Ac3AuO (Pm-3m, #221), (310) surface / ML-r2SCAN+rVV10 / E_surf: 0.89 J/m2